Machine-learning estimates, not calculations

{"compound": "Zn (0001) on a Ta₂B (101) (CuAl2 structure) substrate", "method": "estimated r2SCAN+rVV10", "remark": "this method has passed no lab check, and failed one on pairs that react", "work of separation W_sep [J m-2]": 3.23}
{"compound": "Pnma Nb₂C (100) covered by P6₃/mmc Tm (0001)", "method": "estimated r2SCAN+rVV10", "work of separation W_sep [J m-2]": 3.52}